Within ML-r²SCAN, Fe74Cu18Ba8 amorphous alloy (remark: a learned potential made the glass) is found to have a ρ of 7.0 g cm⁻³. Within ML-r2SCAN+rVV10, a-HfO2-MgO-Ta2O5 (molar ratio 57:35.5:7.5) (remark: a learned potential made the glass) is found to have a ρ of 7.8 g cm⁻³. Within ML-r2SCAN+rVV10, a-Si0.78B0.22O0.72N0.78 (remark: a learned potential made the glass) is found to have a ρ of 2.6 g cm⁻³. amorphous Si18Ga5Ge77 was studied in ML-r2SCAN+rVV10 (remark: a learned potential made the glass), where its ρ equals 5.1 g cm⁻³. Within ML-r2SCAN+rVV10, a-Si53Se29W18 (remark: a learned potential made the glass) is found to have a ρ of 5.2 g cm⁻³. Within ML-r2SCAN+rVV10, a-Ta2O5-SiO2-Nb2O5-ZrO2 (molar ratio 48.4:31.2:7.8:12.5) (remark: a learned potential made the glass) is found to have a ρ of 6.0 g cm⁻³. amorphous Si77Al16La7 oxynitride with 28% N was studied in ML-r2SCAN+rVV10 (remark: a learned potential made the glass), where its ρ equals 3.0 g cm⁻³. Within ML-r2SCAN+rVV10, amorphous Zn59Sn25Te16 oxide (remark: a learned potential made the glass) is found to have a ρ of 5.9 g cm⁻³. a-B2O3-CaO-Al2O3-Na2O (molar ratio 33.9:42.5:15.7:7.9) was studied in ML-r2SCAN+rVV10 (remark: a learned potential made the glass), where its ρ equals 2.6 g cm⁻³. Within ML-r²SCAN, Ni66Hf28P6 amorphous alloy (remark: a learned potential made the glass) is found to have a ρ of 11.2 g cm⁻³. a-HfO2-TiO2-ZrO2-Y2O3 (molar ratio 42.5:33.2:20.7:3.6) was studied in ML-r2SCAN+rVV10 (remark: a learned potential made the glass), where its ρ equals 6.7 g cm⁻³. Within ML-r2SCAN+rVV10, a-Se30Ge27Te22Si21 (remark: a learned potential made the glass) is found to have a ρ of 4.4 g cm⁻³. Within ML-r2SCAN+rVV10, amorphous As19Ge9Se72 (remark: a learned potential made the glass) is found to have a ρ of 4.3 g cm⁻³. a-Y2O3-ZrO2-BaO (molar ratio 48.1:31.1:20.7) was studied in ML-r2SCAN+rVV10 (remark: a learned potential made the glass), where its ρ equals 5.2 g cm⁻³. Within ML-r2SCAN+rVV10, amorphous P91Mg9 oxynitride with 18% N (remark: a learned potential made the glass) is found to have a ρ of 2.6 g cm⁻³. amorphous Ni80Se20 oxide was studied in ML-r2SCAN+rVV10 (remark: a learned potential made the glass), where its ρ equals 5.2 g cm⁻³.